SrPt$_2$B (space group P6$_2$22, no. 180) was studied in ML-r²SCAN, where its bulk modulus equals 122 GPa.

the PbTiO$_3$–LaAlO$_3$ heterointerface grown on NdGaO$_3$(001) was studied in an ML model of a dielectric-dependent hybrid+SOC (remark: this method failed a lab check), where its hole barrier from the first layer into the second equals 1.24 eV.